orthorhombic Ag2GeTe2S in Cmc21, point defect Al_Ge / ML-HSE06 hybrid DFT (remark: further charges may be stable) / trap depth Ec − Et (0/−) 0.63 eV
Ba2MgSi2O7 in P-421m, Cu on Mg's site / ML-r²SCAN with HSE06 band edges (remark: further charges may be stable) / trap depth Ec − Et (0/−) 2.33 eV